Surrogate-model predictions

surrogate r2SCAN predicts that Cu migration by the interstitial mechanism in ZnS (F-43m) (zinc-blende, charge +2) has a migration barrier of 0.49 eV. ML-predicted r2SCAN gives Ni migration by the interstitial mechanism in CaF2 (Fm-3m) (fluorite-type, charge +1) a migration barrier of 1.81 eV. ML-estimated r2SCAN predicts that diffusion of cobalt-site fluorine via cobalt vacancies in hcp Co has a migration barrier of 0.71 eV. surrogate HSE06 gives interstitial zirconium diffusion in diamond-cubic Si (2+ charge state) a migration barrier of 1.9 eV. ML-predicted HSE06 predicts that interstitial zinc diffusion in β-Si₃N₄ (2+ charge state) has a migration barrier of 0.07 eV. ML-r2SCAN predicts that interstitial iodine diffusion in tetragonal SrTiO₃ (1- charge state) has a migration barrier of 1.47 eV. surrogate r2SCAN predicts that diffusion of carbon-site selenium via carbon vacancies in diamond-cubic C (2+ charge state) has a migration barrier of 9.09 eV. estimated r2SCAN gives diffusion of zinc-site copper via zinc vacancies in zinc-blende ZnTe (2- charge state) a migration barrier of 1.18 eV. surrogate r2SCAN predicts that Pd migration by the interstitial mechanism in CdTe (F-43m) (zinc-blende, charge +2) has a migration barrier of 0.77 eV. surrogate HSE06 gives interstitial nitrogen diffusion in rhombohedral LaAlO₃ (1- charge state) a migration barrier of 1.49 eV. ML-estimated r2SCAN gives interstitial sulfur diffusion in wurtzite GaN (2- charge state) a migration barrier of 1.5 eV. estimated r2SCAN predicts that diffusion of silver-site potassium via silver vacancies in fcc Ag has a migration barrier of 1.19 eV. ML-predicted HSE06 gives interstitial nickel diffusion in zinc-blende GaP (2+ charge state) a migration barrier of 0.93 eV. surrogate r2SCAN predicts that vanadium migration by the interstitial mechanism in Ga2O3 (C2/m) (β-phase, charge +4) has a migration barrier of 0.94 eV. ML-predicted r2SCAN predicts that diffusion of phosphorus-site chlorine via phosphorus vacancies in zinc-blende InP (1- charge state) has a migration barrier of 2.26 eV. ML-predicted r2SCAN gives Ru migration by the interstitial mechanism in HfO2 (P21/c) (monoclinic, charge +1) a migration barrier of 3.16 eV.